Estimated by a model fitted to DFT

- Cu₆Sn₅(100) on a TiNiSn(110) substrate: ML-r²SCAN+rVV10 (remark: this method failed a lab check: work of separation) work of separation (WoS) 2.54 J/m²
- rhombohedral Ga₂O₃(0001) on a UO₂F₂(0001) substrate: ML-r²SCAN+rVV10 work of separation (WoS) 0.38 J/m²
- Pt(001)/tugarinovite-structured MoO₂(010) interface: ML-r²SCAN+rVV10 (remark: this method has passed no lab check, and failed one on pairs that react) interfacial cleavage energy 1.62 J/m²
- Fm-3m Ir2P(110) on P4132 Mo3Al2C(110): ML-r²SCAN+rVV10 work of separation (WoS) 4.26 J/m²